Estimates for ideal, clean interfaces

At the estimated r2SCAN+rVV10 level, AgInTe$_{2}$(110)/ScPdSb(110) shows an ideal work of separation (W$_{sep}$) of 1.6 J/m². At the estimated r2SCAN+rVV10 level, I4/mmm RbAgO(110) on Pnma TaVO5(100) shows an ideal work of separation (W$_{sep}$) of 0.43 J/m². At the estimated r2SCAN+rVV10 level, Fe(110) on MgWO$_{4}$($\bar{1}$11) (remark: this method failed a lab check: a work of adhesion's change between two substrates) shows a separation work of 1.56 J/m². According to estimated r2SCAN+rVV10, P-3m1 CaCd2P2(10-11) on P3121 Se(10-10) has an ideal work of separation (W$_{sep}$) of 0.51 J/m².